Machine-learning estimates for known or invented materials (not first-principles results):

formula, space group, case, method, E_vac − E_F [eV]
CoCu2Au5, P4/mmm, (104) surface, ML-r2SCAN, 4.99
Hf₄Zn₂O (201̄) surface, "C2/m, no. 12", -, ML-r2SCAN, 4.01
CaGe₃ (0001) surface, "P6₃/mmc, no. 194", -, ML-r2SCAN, 3.74
V₃Be (110) surface, "P4₃32, no. 212", -, ML-r2SCAN, 4.01
ZrFe₂Zn₂₀ (211) surface, "Fd3̄m, no. 227", -, ML-r2SCAN, 4.27
Cu₃Sn₂O₅ (100) surface, "P1, no. 1", -, ML-r2SCAN+rVV10, 4.92
ZrV₂H₄ (121) surface, "I4₁/a, no. 88", -, ML-r2SCAN, 3.94
Sc₂CoAl₃ (112) surface, "P4̄m2, no. 115", -, ML-r2SCAN, 3.91
AuAg₅ (001) surface, "P4/mmm, no. 123", -, ML-r2SCAN, 4.38
Pd3Co2Cu3, P4/mmm, (102) surface, ML-r2SCAN, 4.74
TaNiGe (100) surface, "Pnma, no. 62", -, ML-r2SCAN, 3.96
CaZnSn (101̄0) surface, "P6₃mc, no. 186", -, ML-r2SCAN, 2.53
TaReOs, I4mm, (100) surface, ML-r2SCAN, 4.13
Zr2Si3, Pmma, (102) surface, ML-r2SCAN, 4.18
trititanium aluminide (Ti₃Al), "R3̄m, no. 166", (022̄1) slab, ML-r2SCAN, 3.91
Ti₄AlAg₂ (023) surface, "Cmcm, no. 63", -, ML-r2SCAN, 3.95